Within ML-DFT-r2SCAN, monoclinic Ta₂FePtAl₂ in Pm, no. 6 is found to have a predicted spin-orbit-corrected direct band-gap energy of 0.64 eV.
Within ML-DFT-HSE06, monoclinic dirubidium chromate in C2/m, no. 12 is found to have a predicted spin-orbit-corrected direct band-gap energy of 4.72 eV.
Within ML-GW (G0W0 from r²SCAN), monoclinic Fr₆BaSnO₆ in P2₁, no. 4 is found to have a predicted spin-orbit-corrected direct band-gap energy of 3.32 eV.
Within ML-DFT-r2SCAN, Rb2BaPa2O7 in I4/mmm is found to have a predicted spin-orbit-corrected direct band-gap energy of 3.24 eV.
La2H2SeS in P-3m1 was studied in ML-DFT-r2SCAN, where its predicted spin-orbit-corrected direct band-gap energy equals 2.60 eV.
trigonal Tm₂H₂SeS in P-3m1, no. 164 was studied in ML-DFT-HSE06 (remark: 4f levels left out), where its predicted spin-orbit-corrected direct band-gap energy equals 2.86 eV.
Na5SrV3S3O8 in C2/m was studied in ML-DFT-r2SCAN, where its predicted spin-orbit-corrected direct band-gap energy equals 2.07 eV.
Within ML-DFT-HSE06, monoclinic Ca₈Sb₂PI₄N in C2/m, no. 12 is found to have a predicted spin-orbit-corrected direct band-gap energy of 1.78 eV.
monoclinic CsKRb₂Se₂F₁₂ in P2₁, no. 4 was studied in ML-DFT-HSE06, where its predicted spin-orbit-corrected direct band-gap energy equals 5.93 eV.
Within ML-r²SCAN+rVV10, monoclinic K₂ZnSbH in P2₁/m, no. 11 is found to have a predicted spin-orbit-corrected direct band-gap energy of 1.89 eV.
monoclinic BaHfSi₂O₇ in C2, no. 5 was studied in ML-DFT-r2SCAN, where its predicted spin-orbit-corrected direct band-gap energy equals 5.45 eV.
tetragonal K₃TlCl₄ in I4/mmm, no. 139 was studied in ML-r²SCAN+rVV10, where its predicted spin-orbit-corrected direct band-gap energy equals 3.29 eV.
monoclinic Tl₂Si₂HfS₄ in C2/m, no. 12 was studied in ML-DFT-HSE06, where its predicted spin-orbit-corrected direct band-gap energy equals 1.02 eV.
Within ML-DFT-HSE06, GdPtCl7 in P21/c is found to have a predicted spin-orbit-corrected direct band-gap energy of 3.22 eV.
monoclinic GdLuTeO₆ in Cm, no. 8 was studied in ML-DFT-HSE06, where its predicted spin-orbit-corrected direct band-gap energy equals 4.85 eV.
orthorhombic CuInSb₂Se₅ in Cmc2₁, no. 36 was studied in ML-DFT-HSE06, where its predicted spin-orbit-corrected direct band-gap energy equals 0.99 eV.
Within ML-DFT-HSE06, Ag2TlBiH6 in Fm-3m is found to have a predicted spin-orbit-corrected direct band-gap energy of 1.71 eV.
Within ML-DFT-HSE06, monoclinic K₆IBr₃Cl₂ in C2/m, no. 12 is found to have a predicted spin-orbit-corrected direct band-gap energy of 5.01 eV.
orthorhombic Ag₅ScO₄ in Cmc2₁, no. 36 was studied in ML-DFT-HSE06, where its predicted spin-orbit-corrected direct band-gap energy equals 1.81 eV.
Within ML-DFT-HSE06, monoclinic Ba₂CaUO₆ in P2₁/c, no. 14 is found to have a predicted spin-orbit-corrected direct band-gap energy of 3.81 eV.
triclinic Tb₂PtSeS₂Cl₄ in P-1, no. 2 was studied in ML-r²SCAN+rVV10 (remark: 4f levels left out), where its predicted spin-orbit-corrected direct band-gap energy equals 1.60 eV.
Within ML-DFT-r2SCAN, Mg2NbUO8 in Cmmm is found to have a predicted spin-orbit-corrected direct band-gap energy of 1.08 eV.
Within ML-r²SCAN+rVV10, monoclinic TlPI₄ in C2/c, no. 15 is found to have a predicted spin-orbit-corrected direct band-gap energy of 1.63 eV.
monoclinic As₂Hg₃O₈ in C2/m, no. 12 was studied in ML-DFT-HSE06, where its predicted spin-orbit-corrected direct band-gap energy equals 2.67 eV.